Machine-learning estimates, not calculations

Calculations on P-6m2 MoP(10-10) on Pnma BaCeO3(010) with surrogate r2SCAN+rVV10 (remark: this method failed a lab check: work of separation) yield a work of separation W_sep of 1.63 J/m^2. Calculations on hexagonal Co(10-11) deposited on Sn(110) with surrogate r2SCAN+rVV10 yield a work of separation W_sep of 2.54 J/m^2. With surrogate r2SCAN+rVV10, we obtain for Nb2C(100) deposited on cubic CuI(100) (remark: this method failed a lab check: work of separation) a work of separation W_sep of 1.95 J/m^2. With surrogate r2SCAN+rVV10, we obtain for LiGa(100) deposited on cubic CdSe(100) (remark: this method failed a lab check: work of separation) a work of separation W_sep of 1.36 J/m^2. Calculations on P63/mcm Zr5Si3(0001) on P63/mmc V2GaC(0001) with surrogate r2SCAN+rVV10 yield a work of separation W_sep of 4.46 J/m^2. With surrogate r2SCAN+rVV10, we obtain for Pt2Ge(10-10) deposited on MgAu(110) a work of separation W_sep of 2.57 J/m^2. Calculations on Ca(111) on YTaO4(010) (M′-fergusonite structure) with surrogate r2SCAN+rVV10 (remark: this method failed a lab check: a work of adhesion's change between two substrates) yield a work of separation W_sep of 1.16 J/m^2. With surrogate r2SCAN+rVV10, we obtain for Ta2Ni(211) deposited on Y4C5(110) a work of separation W_sep of 3.31 J/m^2. With surrogate r2SCAN+rVV10, we obtain for YAg(100) deposited on LiPd(10-10) a work of separation W_sep of 3.32 J/m^2. Calculations on Hf(0001) deposited on Ta-terminated Ta2N(0001) with surrogate r2SCAN+rVV10 (remark: this method has passed no lab check, and failed one on pairs that react) yield a work of separation W_sep of 4.97 J/m^2. Calculations on AgCuS(001) deposited on CaF2(111) with surrogate r2SCAN+rVV10 yield a work of separation W_sep of 0.42 J/m^2. Calculations on F-43m BeTe(100) on Fm-3m Rb2S(110) with surrogate r2SCAN+rVV10 yield a work of separation W_sep of 0.94 J/m^2. With surrogate r2SCAN+rVV10, we obtain for V(110) deposited on LaGaO3(010) (remark: this method failed a lab check: a work of adhesion's change between two substrates) a work of separation W_sep of 4.13 J/m^2. With surrogate r2SCAN+rVV10, we obtain for Ti2O(0001) deposited on Ra(110) a work of separation W_sep of 1.74 J/m^2. Calculations on OsSi(100) deposited on BaS3(001) with surrogate r2SCAN+rVV10 yield a work of separation W_sep of 1.99 J/m^2. Calculations on Pd(001) deposited on TaN-terminated Ta2N(−12−11) with surrogate r2SCAN+rVV10 (remark: this method has passed no lab check, and failed one on pairs that react) yield a work of separation W_sep of 4.61 J/m^2.